Neural-network predictions (not calculations).

ML-HSE06 + SOC predicts that Si0.65625Ge0.34375/Si0.46875Ge0.4375Sn0.09375 on Si0.21875Ge0.78125(110) (remark: this method failed a lab check) has a conduction band offset of Si0.46875Ge0.4375Sn0.09375 with respect to Si0.65625Ge0.34375 of 0.08 eV.
ML-vdW-DF-cx gives AlAg5S4 (space group P212121) a predicted band gap E_g of 0.48 eV.